Surrogate-model predictions

- Pnma PtSi(100) on Fm-3m SrS(100): estimated r2SCAN+rVV10 (remark: this method failed a lab check: work of separation) interfacial work of separation 0.95 J/m^2
- P63/mmc C(0001) on Pm-3m TiRe(111): estimated r2SCAN+rVV10 interfacial work of separation 2.03 J/m^2
- P63/mmc Nb2AlC(0001) on P63/mcm Y5Si3(0001): estimated r2SCAN+rVV10 interfacial work of separation 3.43 J/m^2
- Cmcm NiB(110) on Pnma ZrPtGe(001): estimated r2SCAN+rVV10 interfacial work of separation 3.49 J/m^2
- TlBr(110) [Pm-3m]/LuN(100) [Fm-3m]: estimated r2SCAN+rVV10 interfacial work of separation 0.65 J/m^2
- RuAl(110) [Pm-3m]/K3OI(110) [Pm-3m]: estimated r2SCAN+rVV10 (remark: this method failed a lab check: work of separation) interfacial work of separation 0.46 J/m^2
- LaH2(110) [Fm-3m]/ZrTe2(0001) [P-3m1]: estimated r2SCAN+rVV10 interfacial work of separation 1.1 J/m^2
- Cr5B3(101) [I4/mcm]/La2O3(110) [Ia-3]: estimated r2SCAN+rVV10 (remark: this method failed a lab check: work of separation) interfacial work of separation 2.07 J/m^2
- NbC(100) [Fm-3m]/Ti8C5(01-12) [R-3m]: estimated r2SCAN+rVV10 interfacial work of separation 4.24 J/m^2
- VP(10-10) [P63/mmc]/Cu2ZnGeTe4(001) [I-4]: estimated r2SCAN+rVV10 (remark: this method failed a lab check: work of separation) interfacial work of separation 1.13 J/m^2
- Imm2 Cu2SnTe3(101) on P63/mmc Dy(0001): estimated r2SCAN+rVV10 interfacial work of separation 2.07 J/m^2
- YPtSb(110) [F-43m]/AlAs(110) [F-43m]: estimated r2SCAN+rVV10 interfacial work of separation 1.19 J/m^2